CuGeAsSe (Pca21); ML-HSEsol (remark: without LO-TO splitting); top optical phonon 285 cm-1
InGa3(BO3)4 (C2/c); ML-r²SCAN+rVV10; mean electron mass 0.49 m_e
amorphous 52P2O5·48La2O3; ML-r2SCAN (remark: a learned potential made the glass); static dielectric constant 12.8
Fe2BeSi3 (P-3m1); ML-r2SCAN; energy of formation -0.13 eV/atom
junction between In0.875Al0.125As0.8125P0.1875 and In0.875Al0.125As0.375Sb0.625 (substrate: In0.125Al0.875Sb(001)); ML-HSE06+SOC (remark: this method failed a lab check); hole barrier from the first layer into the second -0.41 eV
Co6ZnP4 (P-6m2); ML-HSE06 with spin-orbit coupling; predicted band gap 0.00 eV
a-Si79C14N7 (1.851 g/cm3); ML-r2SCAN (remark: a learned potential made the glass); static dielectric constant 14.0
MoNiP (P-62m), neutral nickel vacancy (VNi), Ni-rich; ML-r2SCAN; defect formation energy 0.88 eV
(013) BaGa3GeTe2 surface (P21/m); ML-r2SCAN; work function 3.93 eV
K4Ga3Si3O12Cl (Pma2); ML-r2SCAN; shear modulus 24.6 GPa
NaY2Bi4 (I4/mmm); ML-r2SCAN; energy of formation -0.65 eV/atom
(0001) SrPd6USe4S4 surface (R-3m); ML-RPBE; adsorption energy of O by RPBE 0.72 eV
C6H4N6O8Hf3 (C2/c); ML-r²SCAN+rVV10; hole mass 8.0 m_e
Ni5Al4Si (R-3); ML-r2SCAN; predicted band gap 0.00 eV
Mg18Ti15Mn9N2 (Ama2); ML-r²SCAN+rVV10; predicted band gap 0.00 eV
amorphous Si43Al40Ta17 oxide; an ML model of a learned potential; density 3.34 g/cm³